Values estimated by a neural network for materials that may not exist

ML-r2SCAN+rVV10 gives RuAl(110) on top of LiF(110) (remark: this method failed a lab check) an ideal work of separation of 0.61 J m-2.

ML-r2SCAN+rVV10 gives Ag(001) on top of LiTaO3(11−20) (remark: this method failed a lab check) an ideal work of separation of 0.73 J m-2.

ML-r2SCAN+rVV10 gives Ba(110) on top of Ti-terminated TiB2(0001) (remark: this method failed a lab check) an ideal work of separation of 1.90 J m-2.

ML-r2SCAN+rVV10 predicts that Pd(001) on MoB2(01−12) (rhombohedral MoB2 structure) (remark: this method failed a lab check) has an ideal work of separation of 4.15 J m-2.

ML-r2SCAN+rVV10 gives Nb(110) on top of C-terminated WC(0001) (remark: this method failed a lab check) an ideal work of separation of 6.59 J m-2.

ML-r2SCAN+rVV10 predicts that Re(0001) on top of MoB2(01−12) (remark: this method failed a lab check) has an ideal work of separation of 4.33 J m-2.

ML-r2SCAN+rVV10 gives Pt(001) on ZnO(11−20) (wurtzite structure) (remark: this method failed a lab check) an ideal work of separation of 1.71 J m-2.

ML-r2SCAN+rVV10 gives Ga(010) on CaO(110) (rock salt structure) (remark: this method failed a lab check) an ideal work of separation of 1.49 J m-2.

ML-r2SCAN+rVV10 gives Ni(001) on top of BeAl2O4(101) (remark: this method failed a lab check) an ideal work of separation of 1.71 J m-2.

ML-r2SCAN+rVV10 predicts that Cu(001) on top of LaGaO3(010) (remark: this method failed a lab check) has an ideal work of separation of 2.05 J m-2.

ML-r2SCAN+rVV10 gives TiAl(101) on top of BaO(001) (remark: this method failed a lab check) an ideal work of separation of 1.20 J m-2.

ML-r2SCAN+rVV10 predicts that La(111) on top of MoB2(01−12) (remark: this method failed a lab check) has an ideal work of separation of 3.42 J m-2.

ML-r2SCAN+rVV10 gives Na(110) on top of rutile-structured SiO2(100) (remark: this method failed a lab check) an ideal work of separation of 0.31 J m-2.

ML-r2SCAN+rVV10 gives Cu3Au(111) on top of Hf-terminated SrHfO3(101) (remark: this method failed a lab check) an ideal work of separation of 1.21 J m-2.

ML-r2SCAN+rVV10 gives Bi(0001) on top of GaPO4(01−12) (remark: this method failed a lab check) an ideal work of separation of 0.32 J m-2.

ML-r2SCAN+rVV10 gives Zr(0001) on top of Na2O(111) (remark: this method failed a lab check) an ideal work of separation of 0.60 J m-2.

ML-r2SCAN+rVV10 predicts that Ag(001) on top of YOF(0001) (remark: this method failed a lab check) has an ideal work of separation of 0.44 J m-2.

ML-r2SCAN+rVV10 predicts that Ir(001) on top of Nb2C(01−12) (remark: this method failed a lab check) has an ideal work of separation of 5.04 J m-2.

ML-r2SCAN+rVV10 predicts that Sr(001) on Li3PO4(110) (lithiophosphate structure) (remark: this method failed a lab check) has an ideal work of separation of 0.41 J m-2.

ML-r2SCAN+rVV10 gives V(110) on top of NiSi(210) (remark: this method failed a lab check) an ideal work of separation of 4.28 J m-2.

ML-r2SCAN+rVV10 gives W(110) on top of BiOCl(001) (remark: this method failed a lab check) an ideal work of separation of 0.66 J m-2.

ML-r2SCAN+rVV10 gives Ag(001) on LiYF4(101) (scheelite structure) (remark: this method failed a lab check) an ideal work of separation of 0.40 J m-2.

ML-r2SCAN+rVV10 predicts that Ag(001) on PtSi(111) (MnP structure) (remark: this method failed a lab check) has an ideal work of separation of 2.14 J m-2.

ML-r2SCAN+rVV10 predicts that Ga(010) on BaSO4(100) (baryte structure) (remark: this method failed a lab check) has an ideal work of separation of 0.40 J m-2.